amorphous Sb83Mo17 oxide was studied in ML-r2SCAN+rVV10 (remark: a learned potential made the glass), where its energy of formation from the elements equals -1.56 eV/atom. Within ML-r2SCAN+rVV10, glassy Si0.82Ca0.18O1.392N0.285 (remark: a learned potential made the glass) is found to have an energy of formation from the elements of -2.68 eV/atom. glassy Si0.71B0.29O1.237N0.412 was studied in ML-r2SCAN+rVV10 (remark: a learned potential made the glass), where its energy of formation from the elements equals -2.31 eV/atom. glassy Ag48Ge42Sb10 was studied in ML-r2SCAN+rVV10 (remark: a learned potential made the glass), where its energy of formation from the elements equals 0.27 eV/atom.